Task: estimate the ML-DFT (r2SCAN) result for Pd8CuAs2 (space group No. 71).
Answer: T_lum (film thickness 10 nm) 25.2 %

Q: What does ML-DFT (r2SCAN) give for Y4RuNi (space group C2/c)?
A: The T_lum (film thickness 10 nm) is 26.9 %.

Q: What does ML-DFT (r2SCAN) give for Sc2SnGe3Au2 (space group No. 53)?
A: The T_lum (film thickness 10 nm) is 18.0 %.

Task: estimate the ML-DFT (r2SCAN) result for Sc2HfAl3 (space group P63/mmc).
Answer: T_lum (film thickness 10 nm) 22.7 %

Task: estimate the ML-r2SCAN+rVV10 result for La4PtZnTe2 (space group No. 10).
Answer: T_lum (film thickness 10 nm) 58.1 %

Task: estimate the ML-DFT (r2SCAN) result for Y8AlSnAu (space group No. 12).
Answer: T_lum (film thickness 10 nm) 29.5 %

Task: estimate the ML-DFT (r2SCAN) result for Sc11Pd4Ga9 (space group No. 65).
Answer: T_lum (film thickness 10 nm) 23.3 %

Q: What does ML-DFT (r2SCAN) give for La2IrZn5 (space group No. 63)?
A: The T_lum (film thickness 10 nm) is 26.7 %.

Q: What does ML-DFT (r2SCAN) give for Sc6In4Te9As4P3 (space group No. 62)?
A: The T_lum (film thickness 10 nm) is 26.7 %.

Task: estimate the ML-DFT (r2SCAN) result for Hf6PtAs2 (space group P-62m).
Answer: T_lum (film thickness 10 nm) 20.5 %

Task: estimate the ML-DFT (r2SCAN) result for Ca2AuAl12 (space group No. 125).
Answer: T_lum (film thickness 10 nm) 12.4 %

Task: estimate the ML-r2SCAN+rVV10 result for Sc3AuTe2 (space group No. 12).
Answer: T_lum (film thickness 10 nm) 46.9 %